- Pt5GeSb [P4/mmm, no. 123]: ML-r²SCAN+rVV10 predicted band gap Eg 0.0 eV
- NaNbTe2 [R-3m], (20-25) surface: ML-r2SCAN E_surf 0.3 J/m^2
- Rb2CeI5Br [P2_1/m, no. 11]: ML-r²SCAN+rVV10 valence-band hole effective mass 1.9 m_0
- ordered Sc2Te1.5Se1.5 [P4_122, no. 91]: ML-r²SCAN+rVV10 electron band mass 0.7 m_0
- Pt3In/H-terminated diamond(001) metal-semiconductor junction: ML-r²SCAN with HSE06 band edges (remark: this method failed a lab check) n-type SBH 4.9 eV
- ScSiAsSe [I4/m]: ML-r2SCAN incompressibility 48 GPa
- Yb2TiB2Sb3Ru6 [P4/mmm, no. 123]: ML-r2SCAN incompressibility 163 GPa
- Ba2Mg2Sc15 [R-3m], (01-12) surface: ML-r²SCAN+rVV10 E_surf 1.0 J/m^2